Estimated by a model fitted to DFT

Crystal & Theory & Remark & Result \\
\hline
Ti(0001) coating on Ta-terminated tungsten carbide-type TaN(10−12) & estimated r²SCAN+rVV10 & this method has passed no lab check, and failed one on pairs that react & ideal work of separation (W_sep) 4.23 J/m2 \\
fcc Co(111)/BaAg5(10-10) junction & estimated r²SCAN+rVV10 & - & separation work 2.21 J/m2 \\
NdS(100)/Ag(110) junction & estimated r²SCAN+rVV10 & - & separation work 1.32 J/m2 \\
SrPd5(10-10)/Pd2Si(10-10) junction & estimated r²SCAN+rVV10 & - & separation work 3.4 J/m2 \\
Cmc21 MoP2(010) on Fm-3m TbTe(100) & estimated r²SCAN+rVV10 & - & separation work 1.37 J/m2 \\
Pd(111) coating on Al-terminated Ta2AlC(0001) & estimated r²SCAN+rVV10 & this method has passed no lab check, and failed one on pairs that react & ideal work of separation (W_sep) 4.9 J/m2 \\
Au(100)/Ba2NF(10-14) junction & estimated r²SCAN+rVV10 & this method failed a lab check: work of separation & separation work 1.37 J/m2 \\
Co2FeSi(100)/WC(11-20) junction & estimated r²SCAN+rVV10 & - & separation work 4.96 J/m2 \\